Rough figures, taken from calculations and perturbed at random.

The short answer is that the approximate HSE06 + spin-orbit coupling valence band offset E_v(Al₀.₁₂₅Ga₀.₈₇₅N) − E_v(In₀.₃₁₂₅Al₀.₅₆₂₅Ga₀.₁₂₅N) for Al0.125Ga0.875N/In0.3125Al0.5625Ga0.125N on ZnO(0001) (remark: this method failed a lab check: barrier for holes) is about -0.24 eV.
For the pair binding energy (O_N⁻¹ + O_N⁰ -> (O_N–O_N)⁻¹, > 0 is attractive) of the O–O complex (O_N–O_N) in sinoite (Si₂N₂O) (remark: the host may rearrange around O_N–O_N(-1)), approximate PBE0 yields 1.6 eV.
Modelling a Σ5 twist (100) grain boundary in Cu with C in hole 1 and S for its tight atom with approximate r²SCAN, one finds that the GB segregation energy E_seg per defect is -0.52 eV.
The approximate r²SCAN result for the relative energy when substituting for Ge in the bulk-like region of Ge (main interface site = 0) of Ge on (110) Si with Bi substitution for either Ge or Si at the interface (1.59×10¹⁴ cm⁻²) is -0.03 eV.
If you need the pair binding energy (neutral defects, > 0 is attractive) for the Cl–Cl complex (Cl_S–Cl_S) in cubic ZnS (remark: the host may rearrange around Cl_S–Cl_S(0)), approximate HSE gives about 1.0 eV.
Approximate HSE puts the 2D migration barrier in the (0 0 1) plane for N diffusing interstitially in bulk 2H-MoS₂ (charge state 0, unpaired electrons: 1) at 2.15 eV.
We consider MgCl2 on Bi2Te2S (remark: this method failed a lab check: barrier for holes), for which the approximate r2SCAN+rVV10 with HSE06 band edges valence band offset E_v(Bi₂Te₂S) − E_v(MgCl₂) is about 4.0 eV.
The approximate r2SCAN with hybrid band edges, after melting in r2SCAN prediction for the conduction band offset E_c(ZrO₂) − E_c(Ge) of the Ge–ZrO₂ interface (remark: this method failed its lab check) is about 2.1 eV.
The approximate HSE result for the pair binding energy (neutral defects, > 0 is attractive) of the Sn–Cd complex (Sn_In–Cd_In) in zinc-blende InP (F4̄3m, No. 216) is 1.77 eV.
When Ge substituting for Si at the interface between GaP and the Si(001) substrate (1.69×10¹⁴ cm⁻²) is treated with approximate HSE, the segregation energy relative to bulk silicon is 0.04 eV.
The approximate HSE functional places the segregation energy relative to bulk germanium for In in place of Ge or Si at the interface of Ge on Si(111) (1.95×10¹⁴ per cm²) at 0.1 eV.
The ΔΦ_Bn obtained with approximate HSE06 (VASP, unrelaxed) for the amorphous Ti₀.₅₀(Si,Ge)0.50 contact to Si₀.₅Ge₀.₅ with Ga replacing Ge in the film (wide sample 4, site 15, neighbouring atoms 5 Ti, 2 Ge and 2 Si) is -0.09 eV.
Turning to the vacancy–Be complex (v_N–Be_B) in BN (F4̄3m, No. 216), the approximate HSE (0/−1) acceptor level above the valence band amounts to 5.46 eV.
The predicted 2D migration barrier in the (0 0 1) plane for Pt diffusing interstitially in rhombohedral YOF (charge state +2) (remark: In r2SCAN the search met a form with two or more host atoms on other elements' sites, 2.5 eV under the path's top; The r2SCAN search in 96 sites also met a path whose top is at only about 2.0 eV), using approximate HSE, is 2.39 eV.
